Estimates for ideal, clean interfaces

We ran surrogate r2SCAN+rVV10 on Pm-3m Pd3Sn(110) on Pm-3m BaSnO3(110) (remark: this method failed a lab check: work of separation) and found that its work of separation (WoS) is 1.55 J/m2.
When a tetragonal HfSiS(001)/hexagonal Ho(0001) junction is calculated with surrogate r2SCAN+rVV10, the work of separation (WoS) is 1.81 J/m2.
When a hexagonal MoC(10-10)/L12 NbRh3(110) junction is calculated with surrogate r2SCAN+rVV10, the work of separation (WoS) is 4.97 J/m2.
When R32 Ni3Se2(10-11) on Fm-3m PbSe(100) is calculated with surrogate r2SCAN+rVV10 (remark: this method failed a lab check: work of separation), the work of separation (WoS) is 0.82 J/m2.
When a hexagonal Zr3Al3C5(0001)/cubic BaF2(111) junction is calculated with surrogate r2SCAN+rVV10 (remark: this method failed a lab check: work of separation), the work of separation (WoS) is 1.07 J/m2.
We ran surrogate r2SCAN+rVV10 on a rhombohedral NaHF2(01-12)/hexagonal MoS2(0001) junction and found that its work of separation (WoS) is 0.2 J/m2.
When I-42d ZnSnSb2(100) on Fm-3m PbSe(100) is calculated with surrogate r2SCAN+rVV10, the work of separation (WoS) is 0.32 J/m2.
We ran surrogate r2SCAN+rVV10 on the CaWO4(112)/Tl(0001) interface (remark: this method failed a lab check: a work of adhesion's change between two substrates) and found that its interfacial cleavage energy is 0.44 J/m2.
We ran surrogate r2SCAN+rVV10 on the MoO2(−101)/Li(110) interface (remark: this method has passed no lab check, and failed one on pairs that react) and found that its interfacial cleavage energy is 2.45 J/m2.
When a β-WP2(111)/cubic MgPd(111) junction is calculated with surrogate r2SCAN+rVV10, the work of separation (WoS) is 2.53 J/m2.
When Pnma TiSi(110) on P-3m1 Tm2O2S(0001) is calculated with surrogate r2SCAN+rVV10 (remark: this method failed a lab check: work of separation), the work of separation (WoS) is 1.47 J/m2.
When a fcc Pt(111)/tetragonal LaCuOS(001) junction is calculated with surrogate r2SCAN+rVV10 (remark: this method failed a lab check: work of separation), the work of separation (WoS) is 1.95 J/m2.
We ran surrogate r2SCAN+rVV10 on a tetragonal Sn(101)/tetragonal Ba4As2O(001) junction (remark: this method failed a lab check: work of separation) and found that its work of separation (WoS) is 1.05 J/m2.
When a B2 YAg(110)/rhombohedral Zr3O(10-11) junction is calculated with surrogate r2SCAN+rVV10, the work of separation (WoS) is 2.63 J/m2.
When the graphite-type C(0001)/Be(0001) interface is calculated with surrogate r2SCAN+rVV10 (remark: this method failed its lab check), the interfacial cleavage energy is 0.34 J/m2.
When a tetragonal Zr5Te4(110)/monoclinic Nb2O5(001) junction is calculated with surrogate r2SCAN+rVV10 (remark: this method failed a lab check: work of separation), the work of separation (WoS) is 0.88 J/m2.
When a cubic SrPd2(111)/rhombohedral MgPdF6(0001) junction is calculated with surrogate r2SCAN+rVV10 (remark: this method failed a lab check: work of separation), the work of separation (WoS) is 3.6 J/m2.
We ran surrogate r2SCAN+rVV10 on P6/mmm AlB2(0001) on Cmcm CaPtO3(110) (remark: this method failed a lab check: work of separation) and found that its work of separation (WoS) is 5.34 J/m2.
We ran surrogate r2SCAN+rVV10 on a tetragonal ZrSiS(001)/hexagonal Nb2GaC(0001) junction and found that its work of separation (WoS) is 2.75 J/m2.
When a tetragonal Sr3Ti2O7(001)/hexagonal WS2(0001) junction is calculated with surrogate r2SCAN+rVV10, the work of separation (WoS) is 0.43 J/m2.
When an orthorhombic Zr2Se(010)/orthorhombic IrSi(010) junction is calculated with surrogate r2SCAN+rVV10, the work of separation (WoS) is 3.44 J/m2.
We ran surrogate r2SCAN+rVV10 on P6/mmm TaB2(10-11) on Cmcm YGe(001) and found that its work of separation (WoS) is 1.94 J/m2.
When a hexagonal Co(0001)/tetragonal Nb4O5(201) junction is calculated with surrogate r2SCAN+rVV10, the work of separation (WoS) is 2.76 J/m2.
We ran surrogate r2SCAN+rVV10 on a rock-salt NaI(100)/c-BN(100) junction and found that its work of separation (WoS) is 0.35 J/m2.
We ran surrogate r2SCAN+rVV10 on a CsCl-type TmTl(100)/rhombohedral ZnSnF6(11-20) junction (remark: this method failed a lab check: work of separation) and found that its work of separation (WoS) is 4.37 J/m2.
When a cubic Cs2PbCl6(111)/cubic Rb2PbCl6(111) junction is calculated with surrogate r2SCAN+rVV10, the work of separation (WoS) is 0.28 J/m2.
We ran surrogate r2SCAN+rVV10 on the N-terminated ε-TaN-type TaN(11−21)/CuAu(101) interface (remark: this method has passed no lab check, and failed one on pairs that react) and found that its interfacial cleavage energy is 2.17 J/m2.
We ran surrogate r2SCAN+rVV10 on CuAu(101) on PbWO4(101) (scheelite structure) (remark: this method failed a lab check: a work of adhesion's change between two substrates) and found that its interfacial cleavage energy is 0.55 J/m2.
When a cubic PbTe(100)/rhombohedral AgScO2(0001) junction is calculated with surrogate r2SCAN+rVV10, the work of separation (WoS) is 1.32 J/m2.
We ran surrogate r2SCAN+rVV10 on a tetragonal SnO2(100)/MoSi2-type OsAl2(001) junction and found that its work of separation (WoS) is 3.05 J/m2.
We ran surrogate r2SCAN+rVV10 on Pm-3m CoGa(110) on Fm-3m ScAs(100) and found that its work of separation (WoS) is 1.72 J/m2.
We ran surrogate r2SCAN+rVV10 on a tetragonal TiAl(101)/rhombohedral ZnGeO3(0001) junction (remark: this method failed a lab check: work of separation) and found that its work of separation (WoS) is 1.71 J/m2.